ML-estimated Poissons ratio of Ti3SnNC at 300 K: 0.23